# ML estimates for materials that may not exist

According to ML-HSE06, on the structure from r²SCAN+U, NiBiFeTiO6 [R3] has an electronic permittivity of 5.83.